Crystal & Space group & System & Method & Remark & Defect formation energy with E$_{F}$ halfway between the VBM and CBM [eV] \\
\hline
monoclinic Cu$_{2}$Ga$_{2}$SeS$_{3}$ & C2 & F-on-Se substitution, under the most favorable growth conditions for the defect & ML-r2SCAN with HSE06 band edges & further charges may be stable & 1.53 \\
cubic GaSb & F$\bar{4}$3m & Sb vacancy, under the most favorable growth conditions for the defect & ML-r2SCAN+rVV10 with HSE06 band edges & further charges may be stable & 2.61 \\
triclinic Pb$_{5}$Ti$_{5}$O$_{14}$ & P1 & P-on-O substitution, under the most favorable growth conditions for the defect & ML-r2SCAN with HSE06 band edges & further charges may be stable & 3.24 \\
cubic Y$_{2}$(CO$_{3}$)$_{3}$ & I2$_{1}$3 & N-on-O substitution, under the most favorable growth conditions for the defect & ML-r2SCAN with HSE06 band edges & further charges may be stable & 2.82 \\